Estimated by a model fitted to DFT

| formula | system | method | remark | -1/-3 charge-state transition energy above the VBM [eV] |
|---|---|---|---|---|
| α-Al2O3 | Ge in place of one Al atom paired with a Sc atom occupying an Al site | surrogate HSE06 | shallow levels aren't counted | 7.48 |